Machine-learning estimates, not calculations

When P63/mmc La(0001) on Fm-3m YH2(111) is calculated with surrogate r2SCAN+rVV10, the ideal work of separation is 1.75 J/m².